ML estimates for known or invented materials.

InAs/In0.6875Ga0.3125P on GaAs0.875P0.125(001) by ML-HSE06 + SOC (remark: this method failed a lab check) => conduction band step from InAs to In₀.₆₈₇₅Ga₀.₃₁₂₅P 0.6 eV
BiSc(BO₃)₂ (#148), Au interstitial defect (Auᵢ), at the chemical potential limit most favorable to the defect by ML-r²SCAN with HSE06 band edges (remark: further charges may be stable) => formation energy with the Fermi level at midgap 4.3 eV
ZrNbAl (#129) by ML-r2SCAN => plasma energy 4.4 eV
AuAlTe₂ (#72), H interstitial defect (Hᵢ), at the chemical potential limit most favorable to the defect by ML-r²SCAN+rVV10 with HSE06 band edges (remark: further charges may be stable) => formation energy with the Fermi level at midgap 1.4 eV
Ca₂PdCu₄Ga₃ (#115) by ML-r2SCAN => plasma energy 5.3 eV
Ti₂FeSn₂Pd (#139) by ML-r2SCAN => α_V/3 at 300 K 10 ppm/°C
W(110) on Li2CO3(001) (zabuyelite structure) by ML-r²SCAN+rVV10 (remark: this method failed a lab check) => work of separation W_sep 0.5 J/m^2
W(110) on NaF(110) (rock salt structure) by ML-r²SCAN+rVV10 with HSE06 band edges => n-type barrier height 2.5 eV
Au₂Bi (001) (#139) by ML-RPBE => RPBE ΔE_ads(*H) 0.4 eV
a-SiO₂/a-HfO₂ interface with SrO_x interlayer (Sr dose 3.6×10¹⁴ cm⁻²) by ML-r2SCAN (remark: a learned potential made the glass; this method failed a lab check; the HfO2 is largely crystalline) => threshold voltage shift -1.15 V
zirconium carbide (ZrC) (#225) by ML-PBEsol => estimated bandgap energy 0.0 eV
SrGe₀.₂₅Zr₀.₇₅O₃/YAlO₃ interface, (001) orientation, at the in-plane lattice constant of La₀.₅Y₀.₅ScO₃ by an ML model of a dielectric-dependent hybrid + SOC (remark: this method failed a lab check) => conduction band step from SrZr₀.₇₅Ge₀.₂₅O₃ to YAlO₃ 1.0 eV
Ca₂Mg₂As₂Se (101̄1) (#166) by ML-r²SCAN+rVV10 => ionisation energy 4.1 eV
KAl₆Sb₄O₁₅F₇ (#12) by ML-r2SCAN => E_f -2.7 eV/atom
ZnMn₂WN₄ (#31), neutral vacancy on the N sublattice (VN), μ_N at the N-rich limit by ML-r2SCAN => defect formation enthalpy ΔH_f 3.1 eV
a-Sb-Te-Mg (40 at.% Te and 14 at.% Mg, balance Sb) by ML-r²SCAN+rVV10 (remark: a learned potential made the glass) => material density 5.6 g cm⁻³
La₂ScAlO₆ (#14), Zr substituting for La (ZrLa) by ML-r²SCAN with HSE06 band edges (remark: further charges may be stable) => (0/-) charge transition level above the VBM 5.4 eV
In(SH)Se (Cmc21) by ML-r2SCAN => ε_∞ (r2SCAN) 6.0
ZrTe(112̄0)/Ca₃WO₆(010) by ML-r²SCAN+rVV10 with HSE06 band edges (remark: this method failed a lab check) => n-type barrier height 0.3 eV
Si(111)/Rh₂Ge interface, with La segregated at the interface by ML-r2SCAN => specific interface energy γ_i -1.0 J/m^2
Ca₃V₂O₈(112̄) deposited on cubic SrZrO₃(110) by ML-r²SCAN+rVV10 with HSE06 band edges => valence band step from SrZrO₃ to Ca₃V₂O₈ -0.6 eV
Li₇RuBi (112̄0) (#156) by an ML model of the study of adsorption in HSE06 (starting from r²SCAN's structures) => adsorption energy E_ads of H₂O calculated with the HSE06 hybrid functional -0.8 eV
Au (Fm-3m), dilute La solute by ML-r2SCAN => enthalpy of solution from the pure element -2.2 eV
Ti₂Ga₃ (#83) by ML-r2SCAN => estimated bandgap energy 0.0 eV